Estimated by a model fitted to DFT

tetragonal Ir<sub>3</sub>Si(101) on top of A15 Cr<sub>3</sub>Si(100) / ML-predicted r²SCAN+rVV10 / interfacial work of separation: 4.9 J m-2
interface between Rh(001) and Ta-terminated TaB<sub>2</sub>(0001) / ML-predicted r²SCAN+rVV10 (remark: this method has passed no lab check, and failed one on pairs that react) / interfacial work of separation: 6.74 J m-2
P21/m ZrTe3(001) on P6/mmm FeSn(10-10) / ML-predicted r²SCAN+rVV10 / interfacial work of separation: 0.63 J m-2
orthorhombic Cs<sub>2</sub>P<sub>3</sub>(001) on top of rhombohedral Ga<sub>2</sub>O<sub>3</sub>(10-11) / ML-predicted r²SCAN+rVV10 / interfacial work of separation: 0.66 J m-2
cubic RuAl(110) on top of C15 PrMg<sub>2</sub>(110) / ML-predicted r²SCAN+rVV10 / interfacial work of separation: 3.3 J m-2
Pnma Sr2Sn(001) on R-3m B6O(10-11) / ML-predicted r²SCAN+rVV10 / interfacial work of separation: 2.12 J m-2
interface between Y(0001) and LaOBr(001) / ML-predicted r²SCAN+rVV10 (remark: this method failed a lab check: a work of adhesion's change between two substrates) / interfacial work of separation: 0.66 J m-2
δ-NbN(100) on top of tetragonal Ta<sub>2</sub>Se(001) / ML-predicted r²SCAN+rVV10 / interfacial work of separation: 1 J m-2
cubic HfRu(111) on top of bcc Mo(110) / ML-predicted r²SCAN+rVV10 / interfacial work of separation: 4.83 J m-2
B2 HoRh(111) on top of cubic CaO(100) / ML-predicted r²SCAN+rVV10 (remark: this method failed a lab check: work of separation) / interfacial work of separation: 1.21 J m-2
rhombohedral Pd<sub>20</sub>Te<sub>7</sub>(01-12) on top of rhombohedral NaLuS<sub>2</sub>(10-14) / ML-predicted r²SCAN+rVV10 (remark: this method failed a lab check: work of separation) / interfacial work of separation: 0.96 J m-2
tetragonal CuAu(110) on top of Cu3Au-type PaIr<sub>3</sub>(100) / ML-predicted r²SCAN+rVV10 / interfacial work of separation: 3.41 J m-2
interface between Sn(100) and SrF<sub>2</sub>(110) / ML-predicted r²SCAN+rVV10 (remark: this method failed a lab check: a work of adhesion's change between two substrates) / interfacial work of separation: 0.32 J m-2
hexagonal NbB<sub>2</sub>(0001) on top of hexagonal GaN(0001)A / ML-predicted r²SCAN+rVV10 (remark: this method failed a lab check: work of separation) / interfacial work of separation: 4.34 J m-2
hexagonal TaB<sub>2</sub>(10-11) on top of rock-salt LiI(100) / ML-predicted r²SCAN+rVV10 (remark: this method failed a lab check: work of separation) / interfacial work of separation: 0.56 J m-2
cubic LuRh<sub>2</sub>(111) on top of hexagonal ScB<sub>2</sub>(11-20) / ML-predicted r²SCAN+rVV10 / interfacial work of separation: 4.28 J m-2
F-43m ZnTe(110) on Pnma YF3(010) / ML-predicted r²SCAN+rVV10 / interfacial work of separation: 0.34 J m-2
cubic SrF<sub>2</sub>(110) on top of half-Heusler NbFeSb(110) / ML-predicted r²SCAN+rVV10 / interfacial work of separation: 0.93 J m-2
P6/mmm SrPd5(10-10) on Fd-3m TiW(111) [bcc (111)] / ML-predicted r²SCAN+rVV10 / interfacial work of separation: 5.4 J m-2
Fd-3m Mg2GeO4(111) on I41/amd ScPO4(100) / ML-predicted r²SCAN+rVV10 / interfacial work of separation: 1.89 J m-2
cubic SrCl<sub>2</sub>(111) on top of hexagonal Na<sub>3</sub>P(0001) / ML-predicted r²SCAN+rVV10 / interfacial work of separation: 0.44 J m-2
Pnma SrCaGe(001) on Fddd Sc2S3(001) / ML-predicted r²SCAN+rVV10 / interfacial work of separation: 1.06 J m-2
orthorhombic BaAg<sub>2</sub>(011) on top of orthorhombic ScGe(111) / ML-predicted r²SCAN+rVV10 / interfacial work of separation: 1.12 J m-2
Pm-3m BaMoO3(100) on Pnma TiB(210) / ML-predicted r²SCAN+rVV10 / interfacial work of separation: 3.31 J m-2
β-ThCl<sub>4</sub>(100) on top of stannite Cu<sub>2</sub>CdSnTe<sub>4</sub>(101) / ML-predicted r²SCAN+rVV10 / interfacial work of separation: 0.22 J m-2
orthorhombic W<sub>2</sub>C(010) on top of hexagonal Nb<sub>5</sub>N<sub>6</sub>(0001) / ML-predicted r²SCAN+rVV10 / interfacial work of separation: 2.79 J m-2
orthorhombic LaYO<sub>3</sub>(001) on top of tetragonal ZrO<sub>2</sub>(100) / ML-predicted r²SCAN+rVV10 / interfacial work of separation: 1.82 J m-2
cubic Ir(111) on top of orthorhombic PtGe(001) / ML-predicted r²SCAN+rVV10 / interfacial work of separation: 3.14 J m-2
cubic SrTe(100) on top of tetragonal Li<sub>2</sub>CN<sub>2</sub>(101) / ML-predicted r²SCAN+rVV10 / interfacial work of separation: 0.53 J m-2
hexagonal WN(0001) on top of ferroelectric orthorhombic ZrO<sub>2</sub>(210) / ML-predicted r²SCAN+rVV10 (remark: this method failed a lab check: work of separation) / interfacial work of separation: 2.11 J m-2
orthorhombic ThSe<sub>2</sub>(001) on top of orthorhombic Rb<sub>2</sub>Se<sub>3</sub>(110) / ML-predicted r²SCAN+rVV10 / interfacial work of separation: 0.81 J m-2
cubic FeCo(110) on top of rhombohedral KYS<sub>2</sub>(0001) / ML-predicted r²SCAN+rVV10 (remark: this method failed a lab check: work of separation) / interfacial work of separation: 0.39 J m-2